Machine-learning estimates, not calculations

[ML-estimated r2SCAN+rVV10] SrTl (110) on a Pt2Si3 (0001) substrate: interface separation energy = 2 J/m²
[ML-estimated r2SCAN+rVV10] Fe (110) on a WSe2 (0001) substrate (remark: this method failed a lab check: work of separation): interface separation energy = 1.05 J/m²
[ML-estimated r2SCAN+rVV10] Ni2In3 (0001) on a HoTl (110) substrate: interface separation energy = 2.02 J/m²
[ML-estimated r2SCAN+rVV10] MnAl (001) on a CuGaO2 (01-12) substrate (remark: this method failed a lab check: work of separation): interface separation energy = 1.81 J/m²
[ML-estimated r2SCAN+rVV10] P42/mnm GeO2(100) on I41/amd ZrSiO4(100): interface separation energy = 0.6 J/m²
[ML-estimated r2SCAN+rVV10] LaPt2 (111) on a Ta2C (0001) substrate: interface separation energy = 3.64 J/m²
[ML-estimated r2SCAN+rVV10] V3Si (100) on a CaO2 (001) substrate (remark: this method failed a lab check: work of separation): interface separation energy = 7.96 J/m²
[ML-estimated r2SCAN+rVV10] TmIn3 (111) on a Si (111) substrate (remark: this method failed a lab check: work of separation): interface separation energy = 2.31 J/m²
[ML-estimated r2SCAN+rVV10] PdTe (0001) on a HfSe3 (001) substrate (remark: this method failed a lab check: work of separation): interface separation energy = 0.71 J/m²
[ML-estimated r2SCAN+rVV10] TiN (100) on a TaB2 (0001) substrate: interface separation energy = 2.84 J/m²
[ML-estimated r2SCAN+rVV10] P63/mmc Tl(0001) on P63/m Ba4Ta2O9(0001) (remark: this method failed a lab check: work of separation): interface separation energy = 0.68 J/m²
[ML-estimated r2SCAN+rVV10] P-4m2 InGaSb2(001) [zincblende (100)] on I-42m Cu2CdSnTe4(001): interface separation energy = 0.74 J/m²
[ML-estimated r2SCAN+rVV10] α-silicon nitride-structured Si3N4 (0001) covered by Pd (111) (remark: this method failed its lab check): work of interfacial separation per unit area = 1.99 J/m²
[ML-estimated r2SCAN+rVV10] R-3m Sb(0001) on P-3m1 BaMg2P2(0001) (remark: this method failed a lab check: work of separation): interface separation energy = 0.62 J/m²
[ML-estimated r2SCAN+rVV10] NiSi2 (111) on an Ir (100) substrate: interface separation energy = 4.69 J/m²
[ML-estimated r2SCAN+rVV10] Ti8C5 (01-12) on a CoGa3 (001) substrate: interface separation energy = 3.09 J/m²
[ML-estimated r2SCAN+rVV10] Bi (0001) on an AlGaAs2 (100) [zincblende (110)] substrate (remark: this method failed a lab check: work of separation): interface separation energy = 0.43 J/m²
[ML-estimated r2SCAN+rVV10] Au (110) on a Ca2Al2O5 (010) substrate (remark: this method failed a lab check: work of separation): interface separation energy = 1.12 J/m²
[ML-estimated r2SCAN+rVV10] tetragonal ZrO2 (101) on a Cu2HgSiSe4 (110) substrate: interface separation energy = 0.4 J/m²
[ML-estimated r2SCAN+rVV10] V3Si (100) on a BP (110) substrate (remark: this method failed a lab check: work of separation): interface separation energy = 3.23 J/m²
[ML-estimated r2SCAN+rVV10] P-31c Ti6O(10-10) on Immm Nb3B4(001): interface separation energy = 4.25 J/m²
[ML-estimated r2SCAN+rVV10] Pm-3m NbRh3(110) on I41/amd Mo2N(100): interface separation energy = 3.97 J/m²
[ML-estimated r2SCAN+rVV10] BaO2 (110) on a LaOBr (001) substrate: interface separation energy = 0.33 J/m²
[ML-estimated r2SCAN+rVV10] Zn (0001) on a BeO (0001)A substrate (remark: this method failed a lab check: work of separation): interface separation energy = 1.31 J/m²
[ML-estimated r2SCAN+rVV10] Ru5Si3 (110) on an InS (100) substrate (remark: this method failed a lab check: work of separation): interface separation energy = 2.05 J/m²
[ML-estimated r2SCAN+rVV10] P63/mcm Hf5Si3(10-10) on Fd-3m HfMo2(110): interface separation energy = 5.72 J/m²
[ML-estimated r2SCAN+rVV10] Ru (10-11) on a Sr2Ge (001) substrate (remark: this method failed a lab check: work of separation): interface separation energy = 2.33 J/m²
[ML-estimated r2SCAN+rVV10] P6422 TaSi2(0001) on P63mc CdS(0001)A (remark: this method failed a lab check: work of separation): interface separation energy = 1.28 J/m²
[ML-estimated r2SCAN+rVV10] F-43m CdTe(110) on R-3m NaInS2(10-14): interface separation energy = 0.27 J/m²
[ML-estimated r2SCAN+rVV10] Pb(001) on YVO4(100) (zircon structure) (remark: this method failed a lab check: a work of adhesion's change between two substrates): work of interfacial separation per unit area = 0.39 J/m²
[ML-estimated r2SCAN+rVV10] Pm-3m ZrRh3(110) on I-42d CuAlSe2(101) (remark: this method failed a lab check: work of separation): interface separation energy = 2.38 J/m²
[ML-estimated r2SCAN+rVV10] R-3m MoB2(10-11) on P-62m TaN(10-11): interface separation energy = 3.91 J/m²